Machine-learning estimates, not calculations

{"compound": "bixbyite scandium(III) oxide", "system": "barium–vacancy pair moving on the scandium sublattice, q = -4", "method": "ML-estimated r2SCAN", "migration barrier [eV]": 2.93}
{"compound": "germanium (Ge)", "system": "potassium-boron pair (Kᵢ–B_Ge)", "method": "ML-HSE06", "binding energy of the complex for B_Ge′ + Kᵢ• ⇌ (B_Ge-Kᵢ)× (energy released on pairing) [eV]": 0.29}
{"compound": "bromellite (beryllia)", "system": "vacancy-strontium pair (Vac_Be–Sr_Be)", "method": "ML-predicted HSE06", "remark": "shallow levels aren't counted", "(0/+1) charge transition level above the VBM [eV]": 1.29}
{"compound": "β-gallia", "system": "tungsten diffusing interstitially, q = +1", "method": "estimated HSE06", "migration barrier [eV]": 1.02}
{"compound": "gallium(III) nitride (GaN)", "system": "lithium-vacancy pair (Liᵢ–Vac_N)", "method": "ML-HSE06", "remark": "shallow levels aren't counted", "(+1/+2) charge transition level above the VBM [eV]": 2.38}
{"compound": "HZO (HfZrO₄)", "space_group": "Pc, No. 7", "system": "strontium-potassium pair (Sr_Hf–K_Hf), alloy in an ordered configuration", "method": "ML-HSE06", "binding energy of the complex for K_Hf′ + Sr_Hf× ⇌ (K_Hf-Sr_Hf)′ (energy released on pairing) [eV]": 1.01}
{"compound": "silicon (Si)", "system": "interstitial vanadium atom complexed with an indium substitutional", "method": "ML-predicted HSE06", "binding energy of the complex for Fermi level at the conduction band minimum (energy released on pairing) [eV]": 0.53}
{"compound": "monoclinic hafnium dioxide", "system": "vacancy-lanthanum pair (Vac_Hf–La_Hf)", "method": "estimated HSE06", "binding energy of the complex for neutral defects (energy released on pairing) [eV]": 1.35}
{"compound": "α-quartz silicon dioxide", "system": "oxygen-yttrium pair (Oᵢ–Y_Si)", "method": "estimated HSE06", "binding energy of the complex for Y_Si× + Oᵢ× ⇌ (Y_Si-Oᵢ)× (energy released on pairing) [eV]": 1.9}
{"compound": "GaSb", "space_group": "F-43m", "system": "Co migration by the interstitial mechanism, zinc-blende, charge +1", "method": "ML-HSE06", "migration barrier [eV]": 0.45}
{"compound": "ruthenium metal (Ru)", "system": "sulfur–vacancy pair moving on the ruthenium sublattice", "method": "ML-r2SCAN", "migration barrier [eV]": 1.79}
{"compound": "zirconium orthosilicate (ZrSiO₄)", "space_group": "I4₁/amd, No. 141", "system": "fluorine-tantalum pair (Fᵢ–Ta_Zr)", "method": "estimated HSE06", "remark": "shallow levels aren't counted", "(-2/-1) charge transition level above the VBM [eV]": 6.05}
{"compound": "indium(III) phosphide (InP)", "system": "sodium-carbon pair (Naᵢ–C_In)", "method": "ML-predicted HSE06", "remark": "shallow levels aren't counted", "(0/+2) charge transition level above the VBM [eV]": 0.86}
{"compound": "tetragonal germanium oxide", "system": "zinc-aluminum pair (Zn_Ge–Al_Ge)", "method": "ML-estimated HSE06", "remark": "shallow levels aren't counted", "(-3/-2) charge transition level above the VBM [eV]": 1.83}
{"compound": "cadmium telluride (CdTe)", "system": "chromium diffusing interstitially, q = +2", "method": "ML-HSE06", "migration barrier [eV]": 0.64}
{"compound": "magnesia (MgO)", "system": "iron-silver pair (Feᵢ–Ag_Mg)", "method": "ML-predicted HSE06", "binding energy of the complex for Fermi level in the middle of the gap (energy released on pairing) [eV]": 0.83}